Surrogate-model predictions for possibly hypothetical materials

At the ML-r²SCAN with HSE06 band edges level, a Se dopant on a P site (Se(P)) in Be₂Ge₂As₃P in C2, No. 5 (under the most favorable growth conditions for the defect) (remark: further charges may be stable) shows a formation energy with Fermi level in mid gap of 1.19 eV. According to ML-r²SCAN with HSE06 band edges, a Dy dopant on a Sc site (Dy(Sc)) in ScGa₃O₆ in R-3, No. 148 (under the most favorable growth conditions for the defect) (remark: further charges may be stable) has a formation energy with Fermi level in mid gap of 0.95 eV.